Within ML-HSE06 + SOC, the interface of GaAs with Si, (001) orientation, at the in-plane lattice constant of Si (remark: this method failed a lab check) is found to have a VBM of GaAs relative to Si of 0.5 eV.
Within ML-r2SCAN+rVV10, H9C3BrN (C2/c, No. 15) is found to have a CBM effective mass of 0.9 mₑ.